These calculated values have been blurred a little, so none is exact

[approximate HSE06] α-Al2O3 (space group R-3c), C on O's site next to interstitial Cu (remark: a level of C_O–Cu_i may be missing): energy of the +1/0 transition above the valence band top = 3.75 eV